Machine-learning estimates, not calculations

* TaB2(10-11) on top of ZnTe(110): ML-r²SCAN+rVV10 (remark: this method failed a lab check: work of separation) work of separation per unit area 0.89 J/m^2
* PdHg(101) on top of Ta2Ni(110): ML-r²SCAN+rVV10 work of separation per unit area 3.64 J/m^2
* TiSi(001) on top of hexagonal Si3N4(0001): ML-r²SCAN+rVV10 (remark: this method failed a lab check: work of separation) work of separation per unit area 2.87 J/m^2
* Gd3NbO7(010) on top of Ag2O(100): ML-r²SCAN+rVV10 work of separation per unit area 1.65 J/m^2